Ba4Y2Zn6O13 [Fmmm] by ML-HSE -> estimated band gap 3.67 eV
NaAlB4C4 [#97] by ML-HSE -> estimated band gap 1.45 eV
MnGa2Se3S [P1] by ML-HSE -> estimated band gap 2.94 eV
CsTl2CaCl5 [Immm] by ML-HSE -> estimated band gap 4.68 eV
CsH [P63mc] by ML-HSE -> estimated band gap 3.55 eV
Cs3As2Ir3 [#20] by ML-HSE -> estimated band gap 0.27 eV
Li3NbOF6 [P212121] by ML-HSE -> estimated band gap 6.61 eV
Li2Pb3Br8 [#12] by ML-HSE -> estimated band gap 3.78 eV